## BaSr2ZnO4 (Cmcm)
ML-r²SCAN shifted to the HSE06 gap results
onset of direct absorption at 1 per μm: 4.58 eV

## NaPrCr2O8 (P41212)
ML-r²SCAN shifted to the HSE06 gap results
onset of direct absorption at 1 per μm: 3.94 eV

## monoclinic Ba2CuMn2F14 (C2/c, No. 15)
ML-r²SCAN+U shifted to the HSE06 gap results
onset of direct absorption at 1 per μm: 4.00 eV

## tetragonal Na2SrPu3O12 (P4/mmm, No. 123)
ML-r²SCAN shifted to the HSE06 gap results
onset of direct absorption at 1 per μm: 2.27 eV

## monoclinic B12H8CuN2O4 (C2/c, No. 15)
ML-r²SCAN+rVV10 shifted to the HSE06 gap results
onset of direct absorption at 1 per μm: 3.93 eV

## triclinic FeNb5(GeO4)6 (P1, No. 1)
ML-r²SCAN+U shifted to the HSE06 gap results
onset of direct absorption at 1 per μm: 2.09 eV

## rhombohedral RbLiUSe3 (R-3m, No. 166)
ML-r²SCAN+rVV10 shifted to the HSE06 gap results
onset of direct absorption at 1 per μm: 2.56 eV

## triclinic Ge4Ir3Au3Se7F20 (P1, No. 1)
ML-r²SCAN+rVV10 shifted to the HSE06 gap results
onset of direct absorption at 1 per μm: 1.90 eV

## tetragonal Cu2BeGeS4 (I-4, No. 82)
ML-r²SCAN+rVV10 shifted to the HSE06 gap results
onset of direct absorption at 1 per μm: 2.35 eV

## tetragonal Sr3La2O6 (I4/mmm, No. 139)
ML-r²SCAN shifted to the HSE06 gap results
onset of direct absorption at 1 per μm: 4.64 eV

## monoclinic VSb2F8 (C2/c, No. 15)
ML-r²SCAN+U shifted to the HSE06 gap results
onset of direct absorption at 1 per μm: 3.33 eV

## monoclinic Er5Lu3MoO15 (C2/c, No. 15)
ML-r²SCAN shifted to the HSE06 gap results
onset of direct absorption at 1 per μm: 3.41 eV

## trigonal Rb2Tl9Cd6Cu3Ni2F33 (P-3m1, No. 164)
ML-r²SCAN+U shifted to the HSE06 gap results
onset of direct absorption at 1 per μm: 1.92 eV

## monoclinic Bi(AsO3)3 (P2_1/c, No. 14)
ML-r²SCAN shifted to the HSE06 gap + SOC results
onset of direct absorption at 1 per μm: 4.45 eV

## C14H12N2NiO4 (P21/c)
ML-r²SCAN+rVV10 shifted to the HSE06 gap results
onset of direct absorption at 1 per μm: 3.88 eV

## rhombohedral Sr3Al2(SeO3)6 (R-3c, No. 167)
ML-r²SCAN shifted to the HSE06 gap results
onset of direct absorption at 1 per μm: 5.62 eV

## monoclinic Ca2P7F (P2_1/m, No. 11)
ML-r²SCAN+rVV10 shifted to the HSE06 gap results
onset of direct absorption at 1 per μm: 2.45 eV

## monoclinic Hg4GeSe6 (Cc, No. 9)
ML-r²SCAN+rVV10 shifted to the HSE06 gap results
onset of direct absorption at 1 per μm: 0.70 eV

## triclinic LiTl2PbBr5 (P-1, No. 2)
ML-r²SCAN+rVV10 shifted to the HSE06 gap results
onset of direct absorption at 1 per μm: 3.70 eV

## Gd3WO6(AlO3) (P63)
ML-r²SCAN shifted to the HSE06 gap results
onset of direct absorption at 1 per μm: 4.86 eV

## tetragonal Ca4ZnO5 (I4, No. 79)
ML-r²SCAN shifted to the HSE06 gap results
onset of direct absorption at 1 per μm: 5.03 eV

## monoclinic SrMo2O4 (Cm, No. 8)
ML-r²SCAN+U shifted to the HSE06 gap results
onset of direct absorption at 1 per μm: 2.26 eV

## monoclinic Pb2LuNbO6 (C2/m, No. 12)
ML-r²SCAN shifted to the HSE06 gap results
onset of direct absorption at 1 per μm: 3.70 eV

## rhombohedral LiCr2MoO6 (R3, No. 146)
ML-r²SCAN+U shifted to the HSE06 gap results
onset of direct absorption at 1 per μm: 2.08 eV

## monoclinic KMnBr3 (C2, No. 5)
ML-r²SCAN+U+rVV10 shifted to the HSE06 gap results
onset of direct absorption at 1 per μm: 4.96 eV

## RbTbGeS3 (P21/m)
ML-r²SCAN+rVV10 shifted to the HSE06 gap results
onset of direct absorption at 1 per μm: 1.89 eV

## triclinic TlNbH2Cl8 (P-1, No. 2)
ML-r²SCAN+rVV10 shifted to the HSE06 gap results
onset of direct absorption at 1 per μm: 3.24 eV

## Rb2MoI4O14 (C2/c)
ML-r²SCAN shifted to the HSE06 gap results
onset of direct absorption at 1 per μm: 4.39 eV

## BaPt(SO4)2 (C2/m)
ML-r²SCAN shifted to the HSE06 gap results
onset of direct absorption at 1 per μm: 4.77 eV

## triclinic Li2Tl4Ag2SnSe10 (P-1, No. 2)
ML-r²SCAN+rVV10 shifted to the HSE06 gap results
onset of direct absorption at 1 per μm: 0.90 eV

## triclinic C14H18Br2N2Pd (P-1, No. 2)
ML-r²SCAN+rVV10 shifted to the HSE06 gap results
onset of direct absorption at 1 per μm: 4.08 eV

## orthorhombic TlMgNp2Se4 (Cmcm, No. 63)
ML-r²SCAN shifted to the HSE06 gap results
onset of direct absorption at 1 per μm: 1.22 eV